Approximate values from a learned model for known or invented materials (not simulated directly).

## Mg₂Zn₂Se₃I₂ (P6₃, hexagonal)
ML-HSE results
estimated band gap: 3.14 eV

## Ba₃Ta₄O₁₂F₂ (R3̄m, rhombohedral)
ML-HSE results
estimated band gap: 4.76 eV

## Ba7Sn(GeO3)6 (R-3)
ML-HSE results
estimated band gap: 3.63 eV

## Y₇Sc₄AlN₁₂ (P4̄m2, tetragonal)
ML-HSE results
estimated band gap: 0.91 eV

## Sn2Bi2O7 (C2/c)
ML-HSE results
estimated band gap: 3.58 eV

## SrCd₅Si₆P₁₂ (Pc, monoclinic)
ML-HSEsol results
estimated band gap: 1.90 eV

## NaGa₃Sb₂Te₂ (C2, monoclinic)
ML-HSE results
estimated band gap: 1.08 eV

## Sr₅O(PO₄)₃ (P6₃/m, hexagonal)
ML-HSE results
estimated band gap: 3.14 eV

## Hf₄OCl (I4₁md, tetragonal)
ML-HSE results
estimated band gap: 0.00 eV

## Cs₂CuNbS₄ (Fddd, orthorhombic)
ML-HSE results
estimated band gap: 3.09 eV

## PbGe₃O₈ (P2/m, monoclinic)
ML-HSE results
estimated band gap: 2.09 eV

## ordered Cs₃.₅Rb₀.₅N₁₀O (P1̄, triclinic)
ML-HSE results
estimated band gap: 4.71 eV